Approximate values from a learned model for possibly hypothetical materials (not simulated directly).

[ML-r2SCAN+rVV10 with HSE06 band edges] single-layer ZrS3/Bi(01-12) interface (remark: this method failed a lab check): φ_Bn = 0.11 eV
[ML-r2SCAN meta-GGA] V2GaC (R-3m): plasma frequency = 3.81 eV